A machine-learned model estimated all of the following values to approximate the stated functional; they are not calculations or measurements. Some random noise has been added.

If ML-HSE06 is used for interstitial Au immediately neighbouring N at an interstitial site in HfO2 (Pca21), the resulting neutral binding energy (referenced to the two isolated neutral defects, positive if pairing is favoured) is 1.9 eV.
The entry for Be at a site normally held by Y adjacent to the La-on-Y substitution in bixbyite Y2O3 records the ML-HSE06 pair dissociation energy (energy needed to split the neutral pair into isolated neutral defects) as 0.6 eV.
For reference, the ML-HSE06 neutral-state binding energy for a complex of the O interstitial and N on the O sublattice at nearest-neighbour separation in ZrSiO4 (I41/amd) is 1.6 eV.
In ML-HSE06, the neutral complex binding energy associated with the H interstitial paired with the Sc_i defect at nearest-neighbour distance in bulk 2H-MoS2 is 0.8 eV.
System: the nearest-neighbour pair of Cl on the O sublattice and substitutional P on the O site in wurtzite BeO; functional: ML-HSE06; complex binding energy (sum of the two neutral formation energies minus that of the neutral pair): 4.8 eV.
The ML-HSE06 prediction for the defect-pair binding energy (all species neutral, positive for attraction) of one H atom in an interstitial position and substitutional Mg on the In site in adjacent positions in the InGaZnO4 lattice is 3.3 eV.
The ML-HSE06 result for the binding energy (energy released when two neutral defects form a neutral pair) of GeO2 (P3121) containing Ca substituting for Ge and Mg occupying one Ge site as nearest neighbours is 1.9 eV.
Within ML-HSE06, the defect-defect binding energy for an extra Cl atom on the monolayer adjacent to an adsorbed Fe atom in monolayer MoS2 (remark: all defects neutral) comes to 4.27 eV.
The short answer is that the ML-HSE06 neutral binding energy (referenced to the two isolated neutral defects, positive if pairing is favoured) for an extra Al atom between lattice sites with Na at an interstitial site as its nearest neighbour in GaN (P63mc) is 1.17 eV.
In the ML-HSE06 description of Te on the S sublattice paired with one C atom in place of a host S atom at nearest-neighbour distance in monolayer WS2, the complex binding energy (sum of the two neutral formation energies minus that of the neutral pair) is 1.1 eV.
Estimated defect-pair binding energy (all species neutral, positive for attraction) for the first-neighbour pair formed by an extra S atom between lattice sites and O at an interstitial site in In2O3 (ML-HSE06): 3.3 eV.
The entry for interstitial Pd and the Bi-on-O substitution side by side in BeO (P63mc) (remark: all defects neutral) records the ML-HSE06 pairwise binding energy as 5.85 eV.
For the pair binding energy (energy of the isolated neutral defects minus that of the neutral pair) for the 1NN complex of the N-on-O substitution with an interstitial Ni atom in rutile SnO2, the ML-HSE06 value is 3.1 eV.
